## tetragonal HfH$_{2}$(101) on top of cubic YPt$_{3}$(111)
ML-r²SCAN+rVV10 results
remark: this method failed a lab check
work of separation: 3.22 J/m²

## rhombohedral SnSb$_{2}$Te$_{4}$(0001) on top of orthorhombic perovskite BaPbO$_{3}$(100)
ML-r²SCAN+rVV10 results
remark: this method failed a lab check
work of separation: 0.72 J/m²

## cubic HfO$_{2}$(110) on top of tetragonal Ba$_{2}$CaWO$_{6}$(112)
ML-r²SCAN+rVV10 results
remark: this method failed a lab check
work of separation: 2.02 J/m²

## orthorhombic Hf$_{3}$AlN(021) on top of orthorhombic Zn$_{2}$SnO$_{4}$(010) [spinel (110)]
ML-r²SCAN+rVV10 results
remark: this method failed a lab check
work of separation: 4.59 J/m²

## tetragonal SnO$_{2}$(100) on top of defect chalcopyrite ZnIn$_{2}$Se$_{4}$(100)
ML-r²SCAN+rVV10 results
remark: this method failed a lab check
work of separation: 0.68 J/m²

## rhombohedral KLuS$_{2}$(0001) on top of rhombohedral CaCN$_{2}$(01$\bar{1}$2)
ML-r²SCAN+rVV10 results
remark: this method failed a lab check
work of separation: 0.23 J/m²

## trigonal La$_{2}$O$_{2}$Se(0001) on top of cubic HfO$_{2}$(110)
ML-r²SCAN+rVV10 results
remark: this method failed a lab check
work of separation: 1.96 J/m²

## Im-3m Li(100) on C2/m TiO(20-1)
ML-r²SCAN+rVV10 results
remark: this method failed a lab check
work of separation: 1.54 J/m²